# Values estimated by a neural network

compound	functional	remark	result
In in Pt at 450 K	ML-DFT (r2SCAN)	-	grain boundary segregation free energy -0.20 eV
Cr3Ru gate on amorphous HfO2, with 7 O/nm² at the interface	ML-DFT (r2SCAN)	a learned potential made the glass	unrelaxed work of separation 2.65 J m-2
Immm Li2PdO2(001) on P4mm BaTiO3(110)	ML-r²SCAN+rVV10 with HSE06 band edges	-	valence band offset Ev(film) − Ev(substrate) 1.59 eV
AlSb/In0.25Ga0.75As0.0625Sb0.9375 heterojunction, pseudomorphic on InAs(001)	ML-HSE06+SOC	this method failed a lab check	conduction band offset Ec(second layer) − Ec(first layer) -0.57 eV